Surrogate-model predictions

Fmmm Rb2P3(111) on P-1 Bi4O7(010) by ML-predicted r2SCAN+rVV10 => work of separation 1 J/m²
strontium nitride bromide (10$\bar{1}$1) (R$\bar{3}$m)/samarium oxysulfide (01$\bar{1}$1) (P$\bar{3}$m1) interface by ML-predicted r2SCAN+rVV10 => work of separation 0.8 J/m²
tantalum nitride (10$\bar{1}$0) (P$\bar{6}$2m)/strontium hydride (011) (Pnma) interface by ML-predicted r2SCAN+rVV10 (remark: this method failed a lab check: work of separation) => work of separation 2 J/m²
iridium(111)–rutile-structured titanium dioxide (100) interface by ML-predicted r2SCAN+rVV10 (remark: this method failed a lab check: a work of adhesion's change between two substrates) => work of separation 1 J/m²
CuAu(110) (P4/mmm)/silicon(100) (Fd$\bar{3}$m) interface by ML-predicted r2SCAN+rVV10 (remark: this method failed a lab check: work of separation) => work of separation 2.4 J/m²
tantalum nitride (10$\bar{1}$0) (P$\bar{6}$m2)/LiPd(0001) (P$\bar{6}$m2) interface by ML-predicted r2SCAN+rVV10 => work of separation 2.7 J/m²
terbium(10$\bar{1}$0) (P6$_3$/mmc)/SrPd$_2$(100) (Fd$\bar{3}$m) interface by ML-predicted r2SCAN+rVV10 => work of separation 2.9 J/m²
Ti$_3$AlN(110) (Pm$\bar{3}$m)/RuGa$_2$(001) (Fddd) interface by ML-predicted r2SCAN+rVV10 (remark: this method failed a lab check: work of separation) => work of separation 3.8 J/m²
indium(101) (I4/mmm)/beryllium(10$\bar{1}$0) (P6$_3$/mmc) interface by ML-predicted r2SCAN+rVV10 => work of separation 1.6 J/m²
LaZn$_5$(11$\bar{2}$1) (P6/mmm)/Sr$_4$P$_2$O(001) (I4/mmm) interface by ML-predicted r2SCAN+rVV10 (remark: this method failed a lab check: work of separation) => work of separation 1.4 J/m²
copper cadmium germanium selenide (103) (I$\bar{4}$2m)/ruthenium diphosphide (010) (Pnnm) interface by ML-predicted r2SCAN+rVV10 => work of separation 1 J/m²
P6/mmm LaGa2(0001) on P21/m Ir4Si5(100) by ML-predicted r2SCAN+rVV10 => work of separation 2.8 J/m²
copper aluminum ditelluride (001) (I$\bar{4}$2d)/titanium dioxide (112) (I4$_1$/amd) interface by ML-predicted r2SCAN+rVV10 => work of separation 0.3 J/m²
Pmmn TaNi3(100) on P63/mmc Tl(0001) by ML-predicted r2SCAN+rVV10 => work of separation 2.2 J/m²
YRh$_2$(100) (Fd$\bar{3}$m)/nickel arsenide (10$\bar{1}$1) (P6$_3$/mmc) interface by ML-predicted r2SCAN+rVV10 => work of separation 3.3 J/m²
ZrMo$_2$(110) (Fd$\bar{3}$m)/zinc(0001) (P6$_3$/mmc) interface by ML-predicted r2SCAN+rVV10 => work of separation 3.3 J/m²
Pbam PbZrO3(001) on I41/a BaWO4(001) by ML-predicted r2SCAN+rVV10 => work of separation 1.4 J/m²
I4/mcm Nb5Ge3(110) on Fm-3m NaBr(110) by ML-predicted r2SCAN+rVV10 (remark: this method failed a lab check: work of separation) => work of separation 0.8 J/m²
titanium digermanide (111) (Fddd)/indium(110) (I4/mmm) interface by ML-predicted r2SCAN+rVV10 => work of separation 1.2 J/m²
platinum ditelluride (0001) (P$\bar{3}$m1)/RbLuS$_2$(0001) (R$\bar{3}$m) interface by ML-predicted r2SCAN+rVV10 (remark: this method failed a lab check: work of separation) => work of separation 0.3 J/m²
P63/mmc Sm(0001) on Pm-3m PrCd(110) by ML-predicted r2SCAN+rVV10 => work of separation 2 J/m²
TmTl(110) (Pm$\bar{3}$m)/ZrW$_2$(111) (Fd$\bar{3}$m) interface by ML-predicted r2SCAN+rVV10 => work of separation 3.4 J/m²
carbon(111) (Fd$\bar{3}$m)/boron phosphide (111)B (F$\bar{4}$3m) interface by ML-predicted r2SCAN+rVV10 => work of separation 0.9 J/m²
niobium diselenide (0001) (P6$_3$/mmc)/strontium peroxide (001) (I4/mmm) interface by ML-predicted r2SCAN+rVV10 (remark: this method failed a lab check: work of separation) => work of separation 0.4 J/m²